Source of all values: a machine-learned model estimating the named method's output, not calculations or measurements. Some random noise has been added.

For reference, the ML-predicted r²SCAN best-site segregation energy for AuSn on Si(100) with a single Hf interstitial at the interface (remark: an idealized interface) is -2.3 eV.
Q: What is the ML-predicted r²SCAN segregation energy for Nb on Ge(100) with a single F interstitial at the interface (remark: an idealized interface)? A: -1.2 eV.
The ML-predicted r²SCAN segregation energy (best interface site versus semiconductor bulk, negative values favour pile-up) for the Li_i defect at the plane of contact between a-Sc<sub>2</sub>O<sub>3</sub> and Si<sub>3</sub>Ge(001) (remark: an idealized interface; a learned potential made the glass) is -2.34 eV.
The table lists the ML-predicted r²SCAN interface segregation energy for substitutional Sb at the Yb<sub>3</sub>Si<sub>5</sub>/SiGe(100) interface (remark: an idealized interface) as about -0.8 eV.
This section concerns a single Sn atom replacing Si at the boundary between Si(110) and a film of MoN (remark: an idealized interface), whose interfacial segregation energy (energy at the preferred interface site, taking the semiconductor interior as zero) in ML-predicted r²SCAN is about -0.10 eV.
We consider an interface between Os and Si(111) containing one Ti atom in an interstitial position (remark: an idealized interface), for which the ML-predicted r²SCAN dopant segregation energy (best interface site relative to the semiconductor interior, negative if the interface is preferred) is about -2.5 eV.
Density functional theory with ML-predicted r²SCAN puts the interface segregation energy for a single Bi atom replacing Si at the Si(100) face beneath a layer of a-Si<sub>0.9</sub>Ge<sub>0.1</sub>O<sub>2</sub> (remark: an idealized interface; a learned potential made the glass) at about -0.8 eV.
What does ML-predicted r²SCAN give for the interfacial segregation energy of interstitial Ti placed at the PdGa<sub>5</sub>-on-Si(100) interface (remark: an idealized interface)? about -1.38 eV.
Evaluating the dopant segregation energy for the La/Ge(100) heterointerface hosting a substitutional S atom (remark: an idealized interface) with ML-predicted r²SCAN gives -5.8 eV.
For interstitial Ni at the interface that Si(111) forms with Er<sub>5</sub>Si<sub>3</sub> (remark: an idealized interface), the segregation energy (dopant energy at the best interface site minus that inside the semiconductor) at the ML-predicted r²SCAN level of theory is -2.0 eV.
What does ML-predicted r²SCAN give for the segregation energy per atom (most stable interface position minus a position inside the semiconductor) of an interstitial Cl atom at the Si(100) face beneath a layer of Tl (remark: an idealized interface)? -4.6 eV.
Applied to the Ru/Si(110) interface with a single N atom replacing Si (remark: an idealized interface), ML-predicted r²SCAN gives the interface segregation energy as -3.3 eV.
The table lists the ML-predicted r²SCAN best-site segregation energy for As at a site normally held by Ge located at the Ge(110)/TaGe<sub>2</sub> (CrSi2 type) boundary (remark: an idealized interface) as about -1.29 eV.
For reference, the ML-predicted r²SCAN minimum segregation energy (interface minus semiconductor interior, at the most favourable site) for Ge occupying one Si site sitting between the NbCrN film and the Si(100) surface (remark: an idealized interface) is -0.20 eV.
If you need the segregation energy (final minus initial energy as the dopant leaves the semiconductor interior for the best interface site) for one Ti atom in an interstitial position at the buried interface of Rh<sub>2</sub>Sb-covered Si(110) (remark: an idealized interface), ML-predicted r²SCAN gives -2.4 eV.
The ML-predicted r²SCAN number for the segregation energy (dopant energy at the best interface site minus that inside the semiconductor) of substitutional S at the plane of contact between TiSb (relaxed from COD 1531830) and Si(100) (remark: an idealized interface) is about -3.5 eV.
In the case of an extra Zn atom between lattice sites at the interface of SiGe(100) with an overlayer of Pb (remark: an idealized interface), the best-site segregation energy (interface minus semiconductor interior) from ML-predicted r²SCAN is -2.2 eV.
